Estimated by a model fitted to DFT

surrogate r2SCAN+rVV10 gives PrCd(111)/Ti5Si4(001) a work of separation of 2.62 J/m².
surrogate r2SCAN+rVV10 predicts that Hf5Si3(10-10)/B6As(10-11) (remark: this method failed a lab check: work of separation) has a work of separation of 4.39 J/m².
surrogate r2SCAN+rVV10 predicts that β-W(110)/FeAs2(010) (remark: this method failed a lab check: work of separation) has a work of separation of 3.66 J/m².
surrogate r2SCAN+rVV10 gives BaO(100)/Na2S5(011) a work of separation of 0.36 J/m².
surrogate r2SCAN+rVV10 gives BaAl2O4(0001)/CdTe(111)B a work of separation of 0.8 J/m².
surrogate r2SCAN+rVV10 gives HfSi(001)/Mo2B(101) a work of separation of 3.76 J/m².
surrogate r2SCAN+rVV10 predicts that Fm-3m PtSn2(110) on Im-3m Nb(110) has a work of separation of 3.33 J/m².
surrogate r2SCAN+rVV10 gives YN(100)/Na2PtO2(011) a work of separation of 0.48 J/m².
surrogate r2SCAN+rVV10 gives Pd(001) deposited on Nb2O5(110) (B-type pentoxide type) (remark: this method failed a lab check: a work of adhesion's change between two substrates) a work of separation of 1.17 J/m².
surrogate r2SCAN+rVV10 predicts that TiGa3(001)/CsS(010) (remark: this method failed a lab check: work of separation) has a work of separation of 1.01 J/m².
surrogate r2SCAN+rVV10 gives Co2MnSi(110)/ZnAl2S4(110) (remark: this method failed a lab check: work of separation) a work of separation of 1.39 J/m².
surrogate r2SCAN+rVV10 predicts that I4/mmm In(101) on Pnma SrNbO3(010) has a work of separation of 1.15 J/m².